Output of a DFT surrogate for real and hypothetical materials (not calculations).

| crystal | symmetry | theory | B_0 [GPa] |
|---|---|---|---|
| monoclinic ordered Ga0.75Al0.25N | Pm | ML-r2SCAN+rVV10 | 204 |
| orthorhombic Nb2HfNd2Te6 | Cmm2 | ML-r2SCAN+rVV10 | 71 |
| tetragonal Ga8IrZr2 | P4/mmm | ML-r2SCAN | 114 |
| Al6Ni23 | Fm-3m | ML-r2SCAN | 199 |
| cubic AgSi53 | F-43m | ML-r2SCAN | 95 |
| tetragonal SnSr2Ge2 | P4/mbm | ML-r2SCAN+rVV10 | 45 |
| monoclinic CuCo3Sc2O8 | Cc | ML-r2SCAN | 190 |
| monoclinic cesium cadmium phosphate | P2_1 | ML-r2SCAN | 33 |
| KIn4H3Br8 | P-6m2 | ML-r2SCAN | 12 |
| tetragonal platinum(II) oxide | - | ML-r2SCAN | 209 |
| orthorhombic ZrYKO4 | Pmmn | ML-r2SCAN | 77 |
| trigonal BiTc2Al2Te3 | P3 | ML-r2SCAN+D4 | 38 |
| tetragonal Co3FeGa5CrAl3 | P4/mmm | ML-r2SCAN | 136 |
| triclinic Na5LiC6O12 | P1 | ML-r2SCAN+rVV10 | 40 |
| tetragonal Au4PtY5 | P4/mmm | ML-r2SCAN | 98 |
| orthorhombic Ru6V5Ta | Cmmm | ML-r2SCAN | 261 |